Learned estimates of DFT results (not simulated directly)

Rh2MnSi (Fm-3m), (311) surface by ML-r2SCAN → WF 4.14 eV
Ge0.875Sn0.125/Si0.5Ge0.5 on Si0.96875Sn0.03125(001) by ML-HSE06+SOC (remark: this method failed a lab check) → band offset CBM(second layer) − CBM(first layer) -0.10 eV
LiHg2GaSe4 (I-42m) by ML-r2SCAN (remark: without LO-TO splitting) → ω_max(Γ) 324 cm^-1
amorphous SiO2/HfO2 with an oxide layer of 75% B and 25% Be by ML-r2SCAN (remark: a learned potential made the glass; this method failed a lab check; the HfO2 is largely crystalline) → ΔVT -0.054 V